Estimates, from a fitted model

For each compound: ML-estimated bandgap [eV]; ML-estimated total thermal conductivity [W/mK]; ML-estimated mean atomic volume [Å³]; ML-estimated bulk modulus [gigapascals]; ML-estimated static dielectric constant
Co2BP3O12 3.49, 4.40, 11.16, 68, 6.4
WSe6IF6 1.71, 0.80, 22.5, 17, 9
BaAgGaTe3 1.17, 0.60, 31.7, 30, 14
BeTl4Se3 1.11, 0.51, 27.4, 25, 28
Ba2SmTa0.9Nb0.1O6 4.19, 2.16, 15.53, 150, 39
RbBiAs2S7 1.81, 0.75, 26.0, 20, 18
Zr0.99Ge0.01O2 5.41, 7.2, 11.39, 180, 23
La3AgGeS7 2.61, 0.95, 23.0, 64, 15
Si0.95Sn0.05O2 7.35, 4.51, 13.03, 44, 4.9
CrNb2I2O11 2.30, 1.65, 13.56, 69, 19
Li3SBr (Pm-3m, no. 221) 4.89, 2.31, 17.84, 34, 11
Cr2Br4PbO4 1.63, 1.66, 21.1, 31, 10
Zr6Ho2Sr9O24 5.41, 1.99, 14.51, 140, 29
MnLi(SO3)2 5.21, 2.05, 12.65, 41, 7.1
CsTbZn0.9Cd0.1Se3 2.45, 0.84, 30.0, 27, 11
BiCrTe0.1Se0.9O6 2.46, 2.77, 12.45, 120, 20